Estimates, from a fitted model

For each compound: ML-estimated fundamental band gap [electron-volts]; ML-estimated melting temperature [K]; ML-estimated Debye temperature θ_D [K]; ML-estimated energy of formation [eV atom⁻¹]
Al0.608Y0.032In0.13B0.23N 4.3, 2000, 750, -1.26
Cs3OBr 2.5, 770, 120, -1.57
La0.9Ce0.1Zn0.6As2 0.43, 1600, 290, -1.08
P0.96Mn0.2Ga0.8O3 4.6, 1200, 400, -2.32
B0.02Ga0.98As 1.4, 1400, 350, -0.39
NaCl0.75N0.25O4 (P21/c, monoclinic) 5.3, 480, 290, -0.68
SnTe3As 0.54, 720, 170, -0.15
Rb3Tb0.04La0.96Cl6 6.4, 1000, 160, -2.41
KBr0.75Cl0.25 7.3, 980, 180, -2.10
Pr3BrO4 4.3, 2200, 310, -3.56
Pb2Ga7Li3O14 3.8, 1500, 370, -2.06
IrCaSi3O9 3.3, 1500, 480, -2.73
NiCeCaO3 1.3, 1900, 430, -2.86
MgK6S4 3.1, 1200, 260, -1.42
Nd4Ho3Si3Ag3S18 2.4, 1500, 290, -1.63
Al15Zr6YC9N12 1.5, 2300, 730, -1.16
Sr0.85Zn0.15S 3.7, 1900, 300, -2.21
Mn2La3BaP5 0.50, 1800, 280, -1.36
CrMnCeSr3O8 2.0, 2100, 430, -3.00
Ba0.98Sr0.02O (Fm-3m, cubic) 4.3, 2200, 290, -2.86
RbMn(SeS3)2 1.9, 660, 180, -0.48
NaSbAs2Se6 1.4, 700, 170, -0.33
Cs2Cd0.98Sr0.02Se2 3.1, 1000, 130, -1.20
K2SCl6 2.5, 730, 200, -1.14